Neural-network predictions for real and hypothetical materials

P63/mmc K3Bi(10-11) on P42/nmc ZrO2(001), fit 2 by ML-r2SCAN+rVV10 with HSE06 band edges => valence offset (film less substrate) 4.71 eV
tetragonal CaO2(001)/hexagonal perovskite Ba5Ta4O15(0001) heterojunction by ML-r2SCAN+rVV10 with HSE06 band edges => valence offset (film less substrate) 0.22 eV
γ-Sr2GeSe4(010)/cubic AlAs(110) heterojunction by ML-r2SCAN+rVV10 with HSE06 band edges => valence offset (film less substrate) -0.69 eV
cubic BaS(100)/cubic GaAs(100) heterojunction by ML-r2SCAN+rVV10 with HSE06 band edges => valence offset (film less substrate) -1.90 eV
phase III KNO3(11-20)/tetragonal BaHI(001) heterojunction by ML-r2SCAN+rVV10 with HSE06 band edges => valence offset (film less substrate) -2.37 eV
sillenite Bi12GeO20(100)/rhombohedral Al2O3(01-12) heterojunction by ML-r2SCAN+rVV10 with HSE06 band edges => valence offset (film less substrate) 0.73 eV
monoclinic CaTiSiO5(100)/tetragonal BaWO4(001) heterojunction by ML-r2SCAN+rVV10 with HSE06 band edges => valence offset (film less substrate) 0.26 eV
cubic BaF2(111)/tetragonal AgAlSe2(101) heterojunction by ML-r2SCAN+rVV10 with HSE06 band edges => valence offset (film less substrate) -3.97 eV